Estimated by a model fitted to DFT

Formula; Functional; Remark; Work of interfacial separation [J/m2]
P212121 ZnO2H2(101) on Fm-3m YN(100); estimated r2SCAN+rVV10; -; 0.87
Ba3TiS5 (001)/AgIn5Se8 (001); estimated r2SCAN+rVV10; -; 0.65
Ni2B (101)/W5Si3 (100); estimated r2SCAN+rVV10; -; 3.51
Ta (100)/ScCl3 (0001); estimated r2SCAN+rVV10; this method failed a lab check: work of separation; 0.71
zinc-blende BN (110)/t-HfO2 (001); estimated r2SCAN+rVV10; -; 1.47
NbAs (001)/Na (110); estimated r2SCAN+rVV10; -; 1.31
ZrPtGe (001)/MgAl2C2 (0001); estimated r2SCAN+rVV10; this method failed a lab check: work of separation; 2.05
YIr2 (111)/LaSb (100); estimated r2SCAN+rVV10; -; 2.23
TaGe2 (0001)/Zr3Al3C5 (0001); estimated r2SCAN+rVV10; -; 2.65
B (01-12)/BaTe (100); estimated r2SCAN+rVV10; -; 1.18
ThNi2 (0001)/NdPt2 (111); estimated r2SCAN+rVV10; -; 3.78
YAg (100)/YNi2 (111); estimated r2SCAN+rVV10; -; 2.88